compound; theory; remark; result
CaF2(111) on top of SnSe2(0001); ML-r2SCAN+rVV10 with HSE06 band edges; -; barrier height for holes going from CaF2 to SnSe2 -3.1 eV
Ba4As2O(001) on top of BaMg2Bi2(0001); ML-r2SCAN+rVV10 with HSE06 band edges; -; barrier height for holes going from Ba4As2O to BaMg2Bi2 -0.8 eV
Fm-3m BaTe(100) on C2221 Y3TaO7(010); ML-r2SCAN+rVV10 with HSE06 band edges; -; barrier height for holes going from BaTe to Y3TaO7 2.2 eV
PbCl2(001) on top of AlP(111)A; ML-r2SCAN+rVV10 with HSE06 band edges; -; barrier height for holes going from PbCl2 to AlP -2.2 eV
Fm-3m Li2S(111) on P-3m1 Ac2O3(0001); ML-r2SCAN+rVV10 with HSE06 band edges; -; barrier height for holes going from Li2S to Ac2O3 0.5 eV
Pnma LaGaO3(100) on Fm-3m CaF2(110), fit 4; ML-r2SCAN+rVV10 with HSE06 band edges; -; barrier height for holes going from LaGaO3 to CaF2 2.7 eV
GaP(110) on top of LaOF(001); ML-r2SCAN+rVV10 with HSE06 band edges; -; barrier height for holes going from GaP to LaOF 2.7 eV
SrCN2(01-12) on top of cubic ZnS(110); ML-r2SCAN+rVV10 with HSE06 band edges; -; barrier height for holes going from SrCN2 to ZnS -0.8 eV
I41/a BaMoO4(112) on P-4m2 Ga2AsP(100) [zincblende (110)], fit 3; ML-r2SCAN+rVV10 with HSE06 band edges; -; barrier height for holes going from BaMoO4 to Ga2AsP -4.1 eV
HfPdSn(110) on top of BaGeF6(11-20); ML-r2SCAN+rVV10 with HSE06 band edges; -; barrier height for holes going from HfPdSn to BaGeF6 6.7 eV
I4/mcm BaTe2(100) on I4/mmm Ba4As2O(001), fit 2; ML-r2SCAN+rVV10 with HSE06 band edges; -; barrier height for holes going from BaTe2 to Ba4As2O 0.1 eV
AlO2H(100) on top of CaNb2O6(010); ML-r2SCAN+rVV10 with HSE06 band edges; -; barrier height for holes going from AlO2H to CaNb2O6 0.3 eV
LaGaO3(110) on top of ZrSe2(0001); ML-r2SCAN+rVV10 with HSE06 band edges; -; barrier height for holes going from LaGaO3 to ZrSe2 -1.3 eV
CsF(110) on top of Sr2Sn(001); ML-r2SCAN+rVV10 with HSE06 band edges; -; barrier height for holes going from CsF to Sr2Sn -6.3 eV
Pnna SnWO4(100) on P3221 SiO2(10-11), fit 2; ML-r2SCAN+rVV10 with HSE06 band edges; -; barrier height for holes going from SnWO4 to SiO2 3.1 eV
InP(110) on top of cubic C(100), fit 2; ML-r2SCAN+rVV10 with HSE06 band edges; -; barrier height for holes going from InP to C -0.1 eV
RbSmS2(0001) on top of Ge(100); ML-r2SCAN+rVV10 with HSE06 band edges; 4f levels left out; barrier height for holes going from RbSmS2 to Ge -0.6 eV
BaSiN2(010) on top of AlPO4(0001); ML-r2SCAN+rVV10 with HSE06 band edges; -; barrier height for holes going from BaSiN2 to AlPO4 4.1 eV
SrF2(111) on top of AgCd2GaS4(010); ML-r2SCAN+rVV10 with HSE06 band edges; -; barrier height for holes going from SrF2 to AgCd2GaS4 -3.8 eV
BaNiF6(10-10) on top of CuGaSe2(101); ML-r2SCAN+rVV10 with HSE06 band edges; -; barrier height for holes going from BaNiF6 to CuGaSe2 -3.2 eV
BaPbO3(001) on top of KPrS2(10-14); ML-r2SCAN+rVV10 with HSE06 band edges; 4f levels left out; barrier height for holes going from BaPbO3 to KPrS2 -0.6 eV
As2Se3(010) on top of c-BN(110); ML-r2SCAN+rVV10 with HSE06 band edges; -; barrier height for holes going from As2Se3 to BN 2.1 eV
Cmc21 Al4CO4(110) on F-43m BAs(110); ML-r2SCAN+rVV10 with HSE06 band edges; -; barrier height for holes going from Al4CO4 to BAs -2.3 eV
SnSe(010) (Cmcm) on top of Sr2In2O5(100); ML-r2SCAN+rVV10 with HSE06 band edges; -; barrier height for holes going from SnSe to Sr2In2O5 1.3 eV
SiS2(100) on top of GeSe(100); ML-r2SCAN+rVV10 with HSE06 band edges; -; barrier height for holes going from SiS2 to GeSe -2.0 eV
SrTiO3(100) on top of BaAgP(10-10); ML-r2SCAN+rVV10 with HSE06 band edges; -; barrier height for holes going from SrTiO3 to BaAgP -3.2 eV
LiI(100) on top of rhombohedral Ga2O3(0001); ML-r2SCAN+rVV10 with HSE06 band edges; -; barrier height for holes going from LiI to Ga2O3 2.0 eV
CaTiO3(100) on top of CuAlS2(101); ML-r2SCAN+rVV10 with HSE06 band edges; -; barrier height for holes going from CaTiO3 to CuAlS2 -2.8 eV
ScAlN2(100) [wurtzite (11-20)] on top of trigonal SiO2(10-10); ML-r2SCAN+rVV10 with HSE06 band edges; -; barrier height for holes going from ScAlN2 to SiO2 2.9 eV
GaP(100) on top of Ba3MgNb2O9(01-11); ML-r2SCAN+rVV10 with HSE06 band edges; -; barrier height for holes going from GaP to Ba3MgNb2O9 2.6 eV
Bi2O2Te(103) on top of AlP(110); ML-r2SCAN+rVV10 with HSE06 band edges; -; barrier height for holes going from Bi2O2Te to AlP 0.8 eV
PrCuS2(001) on top of AlP(100); ML-r2SCAN+rVV10 with HSE06 band edges; 4f levels left out; barrier height for holes going from PrCuS2 to AlP 0.3 eV